According to ML-r²SCAN+rVV10, amorphous gallium boron tantalum calcium oxynitride (B/(Ga+B+Ta+Ca) = 0.25, Ta/(Ga+B+Ta+Ca) = 0.14, Ca/(Ga+B+Ta+Ca) = 0.14, N/(N+O) = 0.6) (remark: a learned potential made the glass) has a density of 5.08 g/cm³.

At the ML-DFT-r2SCAN level, a pair of Al_Ag and Ag_Al antisite defects in Mg5Al2Ag3Pt intermetallic [P4/mmm, no. 123] (charge: 0) shows an energy to exchange two nearby atoms of 0.16 eV.

According to ML-DFT-r2SCAN, lutetium zirconium titanium nitride (Lu3Zr3Ti2N4) [P63/mmc, no. 194] has a shear modulus of 86 GPa.

At the ML-DFT-HSE06 level, amorphous Ti0.61Si0.22Sc0.17O1.92 (remark: a learned potential made the glass) shows a predicted gap with tail states of 4.16 eV.

At the ML-DFT-HSE06 level, an Al_Zn center in zinc aluminum sulfide (ZnAl2S4) [Pnma, no. 62] (remark: further charges may be stable) shows a transition level above valence band (+1/0) of 3.62 eV.

According to ML-DFT-r2SCAN, the (023) face of CaCoGa2 intermetallic [Cmcm, no. 63] has a work function of 3.52 eV.

According to ML-DFT-r2SCAN, the (100) face of LiPd3 intermetallic [Pm-3m, no. 221] has a work function of 4.55 eV.

According to ML-DFT-r2SCAN, potassium copper telluride (KCuTe) [P63/mmc, no. 194] has a mean electron effective mass of 0.152 m_e.